Approximate values from a learned model for real and hypothetical materials (not first-principles results):

Task: estimate the ML-r2SCAN result for the (111) surface of ScCu3Zn9 (space group C2/m).
Answer: surface formation energy 1.37 J/m^2

Task: estimate the ML-r2SCAN result for the (111) facet of ZrZnGe (space group Cmcm).
Answer: surface formation energy 1.23 J/m^2

Task: estimate the ML-r2SCAN result for the (010) facet of In₂NbO₃ (space group P-1).
Answer: surface formation energy 0.26 J/m^2

Q: What does ML-r2SCAN give for the (100) facet of SrYNi₆As₆P (space group P-42m)?
A: The surface formation energy is 0.77 J/m^2.

Task: estimate the ML-r2SCAN result for the (100) facet of Ta₇NbSi₆ (space group Pbcm).
Answer: surface formation energy 2.32 J/m^2

Q: What does ML-r2SCAN give for the (21-30) facet of GdNi₂In₃ (space group P6/mmm)?
A: The surface formation energy is 1.16 J/m^2.

Q: What does ML-r2SCAN give for the (100) facet of Ho₂CrB₆ (space group Pbam)?
A: The surface formation energy is 2.87 J/m^2.

Q: What does ML-r2SCAN give for the (001) facet of Ca₂AgPt₂ (space group Immm)?
A: The surface formation energy is 0.92 J/m^2.